Ba$_3$Tb$_4$O$_9$ (R32), neutral Tb monovacancy, at the Tb-rich extreme | ML-r2SCAN | formation energy E$_f$: 12.67 eV
CaReN$_3$ (C2/c), neutral N monovacancy, at the N-rich extreme | ML-r2SCAN | formation energy E$_f$: 1.94 eV
ZrGa3N (I4/mmm), neutral N vacancy, N-rich | ML-r2SCAN | formation energy E$_f$: 1.83 eV
RhPt5 (Cmmm), neutral Rh vacancy, Rh-rich | ML-r2SCAN | formation energy E$_f$: 0.72 eV
Ba$_3$Al$_5$Si$_2$C$_3$ (Imma), neutral Ba monovacancy, at the Ba-rich extreme | ML-r2SCAN | formation energy E$_f$: 2.49 eV
Sr$_2$AlO$_3$Br (P2$_1$/c), neutral Br monovacancy, at the Br-rich extreme | ML-r2SCAN | formation energy E$_f$: 5.07 eV
Mg$_2$CuAu$_4$ (I4/mmm), neutral Cu monovacancy, at the Cu-rich extreme | ML-r2SCAN | formation energy E$_f$: 0.38 eV
AuScTe$_3$ (Cmcm), neutral Au monovacancy, at the Au-rich extreme | ML-r2SCAN+rVV10 | formation energy E$_f$: 0.43 eV
Mg$_5$Pt$_4$Ga (P4/mmm), neutral Mg monovacancy, at the Mg-rich extreme | ML-r2SCAN | formation energy E$_f$: 1.66 eV
SrNi$_4$O$_8$ (R$\bar{3}$m), neutral Ni monovacancy, at the Ni-rich extreme | ML-r2SCAN+U | formation energy E$_f$: 4.75 eV
CaSnO$_3$ (Pm$\bar{3}$m), neutral Sn monovacancy, at the Sn-rich extreme | ML-r2SCAN | formation energy E$_f$: 9.95 eV
CaTiTeO$_6$ (Pna2$_1$), neutral Te monovacancy, at the Te-rich extreme | ML-r2SCAN | formation energy E$_f$: 10.41 eV